ML estimates for real and hypothetical materials (not first-principles results)

* Be27PoS26 in R3m, Po vacancy (V_{Po}): ML-HSE06 (remark: further charges may be stable) (0/-1) defect level below the bottom of the conduction band 0.73 eV
* α-MgSO4, Cr substituting for Mg (Cr_{Mg}): ML-HSE06 (remark: further charges may be stable) (0/-1) defect level below the bottom of the conduction band 1.37 eV
* ordered Mg0.25Zn0.75Se in P-43m, Fe substituting for Mg (Fe_{Mg}): ML-HSE06 (remark: further charges may be stable) (0/-1) defect level below the bottom of the conduction band 0.01 eV
* LiInTe2 in I-42d, antisite Te on the In sublattice (Te_{In}): ML-HSE06 (remark: further charges may be stable) (0/-1) defect level below the bottom of the conduction band 1.05 eV
* icosahedral boron arsenide (B6As), N substituting for As (N_{As}): ML-HSE06 (remark: further charges may be stable) (0/-1) defect level below the bottom of the conduction band 0.72 eV
* AgInZrSe3 in Cmcm, N on Se's site: ML-DD-RSH-CAM (remark: further charges may be stable) (0/-1) defect level below the bottom of the conduction band 0.75 eV
* In4SnSe7 in Pc, antisite In on the Sn sublattice (In_{Sn}): ML-DD-RSH-CAM (remark: further charges may be stable) (0/-1) defect level below the bottom of the conduction band 1.12 eV
* Zn2SiSe4 in I-4, antisite Se on the Zn sublattice (Se_{Zn}): ML-HSE06 (remark: further charges may be stable) (0/-1) defect level below the bottom of the conduction band 1.07 eV
* PtGeP2 in Pbcn, Ni substituting for Ge (Ni_{Ge}): ML-r2SCAN with HSE06 band edges (remark: further charges may be stable) (0/-1) defect level below the bottom of the conduction band 0.58 eV
* KLaTe2 in R-3m, N on Te's site: ML-r2SCAN+rVV10 with HSE06 band edges (remark: further charges may be stable) (0/-1) defect level below the bottom of the conduction band 1.88 eV
* MgGa2GeN4 in I-42m, C substituting for N (C_{N}): ML-DD-RSH-CAM (remark: further charges may be stable) (0/-1) defect level below the bottom of the conduction band 1.85 eV
* Cu2CdGeTe2Se2 in C2, N substituting for Te (N_{Te}): ML-HSE06 (remark: further charges may be stable) (0/-1) defect level below the bottom of the conduction band 0.76 eV
* KIO4 in I41/a, N on O's site: ML-HSE06 (remark: further charges may be stable) (0/-1) defect level below the bottom of the conduction band 1.36 eV
* Ba2ZnSb2 in Ibam, Li substituting for Zn (Li_{Zn}): ML-DD-RSH-CAM (remark: further charges may be stable) (0/-1) defect level below the bottom of the conduction band 0.79 eV
* PtSi3As2 in P1, Ge on As's site: ML-r2SCAN with HSE06 band edges (remark: further charges may be stable) (0/-1) defect level below the bottom of the conduction band 0.75 eV
* BaY2Si2O7F2 in P-1, Mg substituting for Y (Mg_{Y}): ML-HSE06 (remark: further charges may be stable) (0/-1) defect level below the bottom of the conduction band 5.67 eV
* Ca5Ga2Te6 in Pbam, Te vacancy: ML-r2SCAN with HSE06 band edges (remark: further charges may be stable) (0/-1) defect level below the bottom of the conduction band 0.17 eV
* SrCaZnP2 in Cmc21, Cu substituting for Zn (Cu_{Zn}): ML-DD-RSH-CAM (remark: further charges may be stable) (0/-1) defect level below the bottom of the conduction band 0.97 eV
* Sr3Ga3SbSi2O14 in P321, Al substituting for Si (Al_{Si}): ML-r2SCAN with HSE06 band edges (remark: further charges may be stable) (0/-1) defect level below the bottom of the conduction band 4.19 eV
* Cu2InAlTe4 in I-42m, V on Al's site: ML-r2SCAN+rVV10 with HSE06 band edges (remark: further charges may be stable) (0/-1) defect level below the bottom of the conduction band 0.37 eV
* AgCuIn2Se4 in I-42m, Cu vacancy (V_{Cu}): ML-HSE06 (remark: further charges may be stable) (0/-1) defect level below the bottom of the conduction band 0.57 eV
* CsFe2O2 in I41/amd, interstitial H: ML-r2SCAN with HSE06 band edges (remark: further charges may be stable) (0/-1) defect level below the bottom of the conduction band 0.60 eV
* Sr2GaNbO6 in I4/m, Ti substituting for Nb (Ti_{Nb}): ML-r2SCAN with HSE06 band edges (remark: further charges may be stable) (0/-1) defect level below the bottom of the conduction band 4.09 eV
* Nb2SiSe4 in P21/c, Nb vacancy (V_{Nb}): ML-r2SCAN+rVV10 with HSE06 band edges (remark: further charges may be stable) (0/-1) defect level below the bottom of the conduction band 0.39 eV